A machine-learned model estimated all of the following values to approximate the stated functional; they are not calculations or measurements. Some random noise has been added.

Going by ML-estimated r2SCAN+rVV10, the relaxed adhesion energy (work per area to split the interface, minimized over which surface keeps the impurity) for Ir(001) deposited over 4.7 atoms/nm² of Zr on Li2SiO3(100) (lithium metasilicate type) (remark: this method failed a lab check: a work of adhesion's change between two substrates) should be 2.1 J/m².
Checked the ML-estimated r2SCAN meta-GGA relaxed work of separation (cost per unit area of detaching the film, with the impurity on the more favourable face) for the TiN(001)-on-WC-terminated W2C(110) (ζ-Fe2N type) interface carrying N at a coverage of 1/4 ML (remark: not checked against measurements) and got 1.41 J/m².
ML-estimated r2SCAN meta-GGA puts the work of separation (relaxed, with the impurity staying on whichever surface gives the lower energy) for the Au(111)/SiC(110) (zinc blende structure) boundary decorated with S at a coverage of 1/2 ML (remark: not checked against measurements) at 0.13 J/m².
Modelling an interstitial Ag atom sitting between the HfRh (relaxed from COD 1522742) film and the Ge(100) surface (remark: an idealized interface) with ML-estimated r2SCAN meta-GGA, one finds that the segregation energy (minimum dopant energy over interface sites minus its energy within the semiconductor) is about -1.38 eV.
The predicted association energy for neutral defects (isolated defects minus complex) for Bi(O)-N(O) in magnesium oxide (MgO) (Fm-3m), using ML-estimated HSE06 hybrid DFT, is 0.62 eV.
The value we adopt for the ML-estimated r2SCAN+rVV10 relaxed work of separation (impurity left on the energetically preferred surface) of GaN(10-10) (wurtzite type) coated with Sn(100), with 7.0 B atoms per square nanometre at the boundary (remark: this method failed its lab check) is 1.16 J/m².
The ML-estimated r2SCAN meta-GGA result for the interfacial segregation energy of an interface between Pt3Si and Ge(100) containing interstitial Ti (remark: an idealized interface) is -1.96 eV.
Q: What is the ML-estimated r2SCAN meta-GGA best-site segregation energy (interface minus semiconductor interior) for Sb at a site normally held by Si at an interface site in the Ni2Si/SiGe(100) stack (remark: an idealized interface)? A: -0.7 eV.
